None of the values below was calculated or measured; each is a machine-learned estimate of what the named method would yield. Some random noise has been added.

If you need the relaxed separation energy per unit area for an interface holding B at a coverage of 0.40 ML between Cu(111) and orthorhombic perovskite-type NaTaO3(010) (remark: this method failed a lab check: a work of adhesion's change between two substrates), ML-estimated r2SCAN+rVV10 gives about 0.9 J/m2.
The binding energy (drop in energy from two distant neutral defects to one neutral pair) for the first-neighbour pair formed by Se on the O sublattice and Zn at an interstitial site in bixbyite Sc2O3, according to ML-estimated HSE06, is 0.75 eV.
With the ML-estimated r2SCAN functional, the segregation energy (final minus initial energy as the dopant leaves the semiconductor interior for the best interface site) for interstitial Mn at the buried interface of Mo (bcc)-covered SiGe(001) (remark: an idealized interface) works out to -2.4 eV.
For interstitial Zn bound to a vacancy decorated with three S on adjacent substitutional sites in Si (Fd-3m) (remark: all defects neutral), the ML-estimated HSE06 incremental interstitial binding energy is 2.8 eV.
Note on one Pd atom in place of a host Ge atom next to interstitial Ti in germanium: pair stabilization energy (energy saved by combining two neutral defects into a neutral complex) with ML-estimated HSE06 is 2.51 eV.
As for an interstitial Na atom and Ba at a site normally held by Si in adjacent positions in the SiGe (F-43m) lattice, the defect binding energy (pair and separate parts all uncharged, positive means bound) with ML-estimated HSE06 comes out at about 1.84 eV.
In this work, the neutral-pair binding energy (positive when the pair is more stable than its separate neutral parts) for Si on the O sublattice adjacent to H on the O sublattice in Y2O3 at the ML-estimated HSE06 level is 0.94 eV.
